crystal  method  remark  predicted Tauc gap [eV]
non-crystalline tantalum hafnium niobium oxide (Hf/(Ta+Hf+Nb) = 0.22, Nb/(Ta+Hf+Nb) = 0.09)  ML-r2SCAN with HSE06's shift  a learned potential made the glass; this method failed a lab check  4.57
non-crystalline YNbBON (38 at.% Y, 3.1 at.% Nb, 2.6 at.% B, 32.1 at.% O and 24.2 at.% N)  ML-r2SCAN with HSE06's shift  a learned potential made the glass; this method failed a lab check  3.17
non-crystalline S-Te-In-Ge (29 at.% Te, 16 at.% In and 7 at.% Ge, balance S)  ML-r2SCAN with HSE06's shift  a learned potential made the glass; this method failed a lab check  0.97
non-crystalline boron sodium lutetium oxide (B₀.₈₂Na₀.₁Lu₀.₀₈O₁.₄)  ML-r2SCAN with HSE06's shift  a learned potential made the glass; this method failed a lab check  7.17
amorphous S24Ge11Se65  ML-r2SCAN with HSE06's shift  a learned potential made the glass; this method failed a lab check  1.79
non-crystalline Sb-Te-Ge (26 at.% Te and 24 at.% Ge, balance Sb)  ML-r2SCAN with HSE06's shift  a learned potential made the glass; this method failed a lab check  0.27
amorphous Si17Ge6Se60Te17  ML-r2SCAN with HSE06's shift  a learned potential made the glass; this method failed a lab check  1.36
non-crystalline Se-Ge-Te-Si (28 at.% Ge, 21 at.% Te and 19 at.% Si, balance Se)  ML-r2SCAN with HSE06's shift  a learned potential made the glass; this method failed a lab check  1.01
non-crystalline Te-Ge-Sb (33 at.% Ge and 27 at.% Sb, balance Te)  ML-r2SCAN with HSE06's shift  a learned potential made the glass; this method failed a lab check  0.34
non-crystalline silicon zirconium niobium oxide (Zr/(Si+Zr+Nb) = 0.36, Nb/(Si+Zr+Nb) = 0.27)  ML-r2SCAN with HSE06's shift  a learned potential made the glass; this method failed a lab check  4.60
non-crystalline As-Se-Ge-Sb (20 at.% Se, 16 at.% Ge and 6 at.% Sb, balance As)  ML-r2SCAN with HSE06's shift  a learned potential made the glass; this method failed a lab check  0.79
non-crystalline Te-Sb-Ga (31 at.% Sb and 22 at.% Ga, balance Te)  ML-r2SCAN with HSE06's shift  a learned potential made the glass; this method failed a lab check  0.61
non-crystalline aluminum germanium silicon oxide (Ge/(Al+Ge+Si) = 0.18, Si/(Al+Ge+Si) = 0.12)  ML-r2SCAN with HSE06's shift  a learned potential made the glass; this method failed a lab check  4.98
non-crystalline calcium aluminum silicon oxide (Al/(Ca+Al+Si) = 0.27, Si/(Ca+Al+Si) = 0.25)  ML-r2SCAN with HSE06's shift  a learned potential made the glass; this method failed a lab check  5.81
non-crystalline SiMgON (29.3 at.% Si, 12 at.% Mg, 34.6 at.% O and 24.1 at.% N)  ML-r2SCAN with HSE06's shift  a learned potential made the glass; this method failed a lab check  5.20
amorphous Sb oxynitride with 55% N  ML-r2SCAN with HSE06's shift  a learned potential made the glass; this method failed a lab check  2.33
non-crystalline Sb-Ge (41 at.% Ge, balance Sb)  ML-r2SCAN with HSE06's shift  a learned potential made the glass; this method failed a lab check  0.27
non-crystalline AlGaON (35.2 at.% Al, 9.4 at.% Ga, 32.7 at.% O and 22.7 at.% N)  ML-r2SCAN with HSE06's shift  a learned potential made the glass; this method failed a lab check  3.86
non-crystalline tin silicon germanium yttrium oxide (Si/(Sn+Si+Ge+Y) = 0.28, Ge/(Sn+Si+Ge+Y) = 0.17, Y/(Sn+Si+Ge+Y) = 0.06)  ML-r2SCAN with HSE06's shift  a learned potential made the glass; this method failed a lab check  3.34
non-crystalline Sb-Se-As (37 at.% Se and 10 at.% As, balance Sb)  ML-r2SCAN with HSE06's shift  a learned potential made the glass; this method failed a lab check  0.54
amorphous W32Ge30Ti26Ba12 oxide  ML-r2SCAN with HSE06's shift  a learned potential made the glass; this method failed a lab check  4.28
non-crystalline silicon strontium zirconium titanium oxide (Sr/(Si+Sr+Zr+Ti) = 0.33, Zr/(Si+Sr+Zr+Ti) = 0.17, Ti/(Si+Sr+Zr+Ti) = 0.13)  ML-r2SCAN with HSE06's shift  a learned potential made the glass; this method failed a lab check  4.72
non-crystalline Te-Sb-Ge (35 at.% Sb and 26 at.% Ge, balance Te)  ML-r2SCAN with HSE06's shift  a learned potential made the glass; this method failed a lab check  0.34
non-crystalline magnesium germanium niobium silicon oxide (Ge/(Mg+Ge+Nb+Si) = 0.21, Nb/(Mg+Ge+Nb+Si) = 0.17, Si/(Mg+Ge+Nb+Si) = 0.08)  ML-r2SCAN with HSE06's shift  a learned potential made the glass; this method failed a lab check  4.70